# Predictions of a model fitted to DFT for possibly hypothetical materials

We ran ML-r2SCAN on ordered Mg0.6Zn0.4 [Immm] and found that its formation energy from the elements is -0.05 eV atom⁻¹.
When Zr3Ti2Sb3Rh [Pmm2] is calculated with ML-revTPSS, the formation energy from the elements is -0.76 eV atom⁻¹.